Estimates from a network trained on simulations (not calculations):

According to ML-r2SCAN meta-GGA, the (10-1) surface of Na3ScV2O8 (C2/m) has an ionization potential of 6.6 eV. At the ML-r2SCAN+rVV10 level, Ba3 Li1 O6 Rh1 (No. 15) (remark: without LO-TO splitting) shows a top optical phonon of 632 cm⁻¹.